Approximate values from a learned model for possibly hypothetical materials (not first-principles results).

We ran ML-r²SCAN+rVV10 on amorphous Al49N51 at 2.042 g/cm³ (remark: a learned potential made the glass) and found that its ΔEf is -1.32 eV/atom.
When Cu4HfO4 (P2/c) is calculated with ML-r2SCAN meta-GGA (remark: without LO-TO splitting), the maximum zone-center phonon frequency (no LO-TO splitting) is 752 cm-1.
When Sm2Ru2SO8 (P4bm) is calculated with ML-r²SCAN+rVV10, the shear modulus of elasticity is 55 GPa.
When a substitutional Pm impurity at the Ca site (PmCa) in CaP2 (P21/c) is calculated with ML-r²SCAN with HSE06 band edges (remark: further charges may be stable; 4f levels left out), the (+1/0) defect level above the top of the valence band is 1.38 eV.
When a dilute Rh solute in Pd (Fm-3m) is calculated with ML-r2SCAN meta-GGA, the enthalpy of dissolution of the solute from its elemental form is 0.22 eV.
When Mn2Ni9O13 (P-3m1) is calculated with ML-r²SCAN+U, the predicted bandgap is 2.00 eV.
We ran ML-r2SCAN meta-GGA on Pt3Hf on amorphous HfO2 (remark: a learned potential made the glass) and found that its unrelaxed W_sep is 2.22 J/m2.
When CaIn6Ga2Si2B2 (Immm) is calculated with ML-r2SCAN meta-GGA, the shear modulus of elasticity is 24.2 GPa.
We ran ML-r²SCAN+rVV10 on amorphous SiAlZrOx (Si:Al:Zr = 55:39:6) (remark: a learned potential made the glass) and found that its Young modulus is 85 GPa.
We ran ML-r²SCAN+rVV10 on NaCd2InTe4(110) (I-4) and found that its surface energy γ is 0.37 J/m2.
We ran ML-r²SCAN with HSE06 band edges on H in an interstitial position (H(i)) in BaAl4S7 (Pmn21) (in the growth that favours it most) (remark: further charges may be stable) and found that its defect formation enthalpy with the Fermi energy at midgap is 1.43 eV.
We ran ML-r2SCAN meta-GGA on the (011) surface of VAg6AsO8 (C2/c) (from the bulk band edges) and found that its VBM depth below vacuum is 5.60 eV.